| crystal | space group | system | functional | remark | result |
|---|---|---|---|---|---|
| Na5CaTaP4 | Cc | Cr on Ca's site | ML-DFT-HSE06 | further charges may be stable | acceptor ionization energy (0/-1) 1.63 eV |
| In3Te2S2 | C2/m, #12 | - | ML-r2SCAN+rVV10 | - | bulk modulus 45.2 GPa |
| Y4O5Se | P-3m1, #164 | - | ML-r2SCAN+rVV10 | - | bulk modulus 139 GPa |
| IrSr in contact with ZrO2, interfacial oxygen 4.5 nm⁻² | - | - | ML-DFT-r2SCAN | a learned potential made the glass | ideal work of separation with unrelaxed surfaces 2.89 J m⁻² |
| AlP1−xSbx (x = 0.125)/HgxMg1−xS (x = 0.125) heterostructure on GaAs(001) | - | - | ML-HSE06+SOC | this method failed a lab check | valence band discontinuity ΔEv (positive if higher in AlP0.875Sb0.125) 1.73 eV |
| NiZrTeO6 | P312, #149 | (0001)-oriented surface | ML-r2SCAN+U | - | ionization energy 7.45 eV |
| CuAg2Zn3 | P4/mmm | - | ML-DFT-r2SCAN | - | bulk modulus 115 GPa |
| ZnMnO(PO4) | C2/c | - | ML-r2SCAN+U | - | me* 1.63 m_e |
| MoAl5 on H-terminated diamond(111) | - | - | ML-DFT-r2SCAN | - | energy per unit interface area 0.56 J m⁻² |
| film of monoclinic Nb2O5(100) on zircon-type ZrSiO4(110) | - | - | ML-r2SCAN+rVV10 with HSE06 band edges | - | valence band discontinuity ΔEv (positive if higher in Nb2O5) 0.45 eV |
| TlCdBr3 | Pnma | (102) surface | ML-r2SCAN+rVV10 | - | surface formation energy 0.29 J m⁻² |
| Ti3La in contact with ZrO2 | - | - | ML-DFT-r2SCAN | a learned potential made the glass; this method failed a lab check | eWF 3.59 eV |
| niobium sulfide Nb2S9 | P-1, #2 | P dopant on a S site | ML-r2SCAN+rVV10 with HSE06 band edges | further charges may be stable | acceptor ionization energy (0/-1) 0.74 eV |
| Cd3SeO2 | Cc, #9 | (010)-oriented surface | ML-DFT-r2SCAN | - | ionization energy 5.94 eV |
| film of zircon-type YVO4(110) on rhombohedral NaYS2(10-11) | - | - | ML-r2SCAN+rVV10 with HSE06 band edges | - | valence band discontinuity ΔEv (positive if higher in YVO4) -2.73 eV |
| strontium zinc iridium oxide SrZn2IrO4 | I-42m, #121 | - | ML-DFT-r2SCAN | - | formation energy per atom -1.52 eV atom⁻¹ |